{"compound": "V4MnRu(100) surface", "space_group": "C2/m, No. 12", "method": "ML-DFT-r2SCAN", "work function [eV]": 4.09}